orthorhombic Co8MnTiTe16 (Cmmm, No. 65) by ML-DFT-r2SCAN -> plasma frequency ω_p 1.98 eV
LaCrIr6 (P4/mmm) by ML-DFT-r2SCAN -> plasma frequency ω_p 4.31 eV
rhombohedral Al2Au6Mn (R-3m, No. 166) by ML-DFT-r2SCAN -> plasma frequency ω_p 5.67 eV
orthorhombic Pd6TiSc5 (Cmmm, No. 65) by ML-DFT-r2SCAN -> plasma frequency ω_p 5.03 eV
tetragonal Bi3O2Te3 (I4/mmm, No. 139) by ML-r2SCAN+rVV10 -> plasma frequency ω_p 2.56 eV
Cu18Fe11 (Cm) by ML-DFT-r2SCAN -> plasma frequency ω_p 5.15 eV
AlZn7Ni7Mo (Fm-3m) by ML-DFT-r2SCAN -> plasma frequency ω_p 3.62 eV
tetragonal SnAg4La5 (P4/mmm, No. 123) by ML-DFT-r2SCAN -> plasma frequency ω_p 3.38 eV
HfTiAgIn (P4mm) by ML-DFT-r2SCAN -> plasma frequency ω_p 3.54 eV
tetragonal Cu2Pd6Hf (P42/mnm, No. 136) by ML-DFT-r2SCAN -> plasma energy ħω_p (r2SCAN) 3.99 eV
Zn3PtGa2AlSi2 (Amm2) by ML-DFT-r2SCAN -> plasma frequency ω_p 5.14 eV
tetragonal WHf3 (P4/mmm, No. 123) by ML-DFT-r2SCAN -> plasma frequency ω_p 5.49 eV
tetragonal InCa11Pd (I4/mmm, No. 139) by ML-DFT-r2SCAN -> plasma frequency ω_p 2.56 eV
rhombohedral Ga3Mg5Sr2 (R-3m, No. 166) by ML-DFT-r2SCAN -> plasma frequency ω_p 3.51 eV
tetragonal ScSe2 (P4/nmm, No. 129) by ML-DFT-r2SCAN -> plasma frequency ω_p 5.39 eV
hexagonal SnAuTi4S2 (P-6m2, No. 187) by ML-DFT-r2SCAN -> plasma frequency ω_p 3.02 eV